Estimated by a model fitted to DFT

surrogate r2SCAN predicts that the Co_C-V_C pair, q = +2 in SiC (3C) has a migration barrier of 5.15 eV.
estimated HSE06 gives Sr in place of one Sn atom beside substitutional K on the Sn sublattice in α-SnO (P4/nmm) a binding energy (positive if they attract) (K_Sn(-1) + Sr_Sn(0) + h⁺ → K_Sn–Sr_Sn(0)) of 0.23 eV.
surrogate r2SCAN gives the Mg_Si–V_Si complex in NiSi2 (fluorite-type) a migration enthalpy of 1.83 eV.
surrogate HSE06 predicts that a single Be atom replacing Ga directly beside a single Te atom replacing As in zinc-blende GaAs (F-43m) has a charge-neutral pair binding energy of 1.83 eV.
surrogate HSE06 gives the C_i-Ni_i complex in c-Si an equilibrium binding energy at mid-gap of 0.88 eV.
ML-estimated HSE06 gives Al in place of one Ga atom next to an Al atom occupying a Ga site in In0.5Ga0.5As, with In and Ga in alternate (001) planes (the real alloy is mostly random) a binding energy for E_F pinned at the conduction band's bottom of -0.06 eV.
ML-predicted HSE06 predicts that Cu on Hf's site next to Lu on Hf's site in polar orthorhombic HfO2 has a neutral binding energy of 1.01 eV.
surrogate HSE06 gives the La_Ga-V_Ga complex in β-Ga2O3 a charge-neutral pair binding energy of 1.34 eV.
surrogate r2SCAN predicts that Na_int in the +1 charge state in GaP (F-43m) (zinc-blende) has a kinetic barrier to long-range diffusion of 1.07 eV.
ML-estimated HSE06 gives Ge at a site normally held by Zr immediately neighbouring Cu substituting for Zr in m-ZrO2 (remark: shallow levels aren't counted) a transition level for +1/0 relative to the VBM of 0.62 eV.
ML-predicted r2SCAN gives Cu on N moving with a neighbouring V_N in ZrN (rock-salt) a hopping barrier for long-range diffusion of 3.55 eV.
ML-r2SCAN predicts that Mo_i in the +2 charge state in C (diamond-cubic) has a hopping barrier for long-range diffusion of 3.37 eV.
surrogate r2SCAN gives the +2 state of Pt on interstitial sites in CaF2 (Fm-3m) (fluorite-type) a hopping barrier for long-range diffusion of 2.12 eV.
ML-estimated HSE06 gives Ga on interstitial sites in the +1 charge state in SnO2 (rutile) a rate-limiting migration barrier of 0.58 eV.
surrogate HSE06 predicts that the 1NN complex of an interstitial H atom with an interstitial C atom in bixbyite In2O3 has a binding energy of the complex formed via C_i(+2) + H_i(+1) → C_i–H_i(+3) of -0.23 eV.
ML-estimated HSE06 gives the nearest-neighbour pair of Hf at a site normally held by Si and the I-on-O substitution in α-quartz SiO2 (remark: shallow levels aren't counted) a +3/+2 charge-state transition energy above the VBM of 0.44 eV.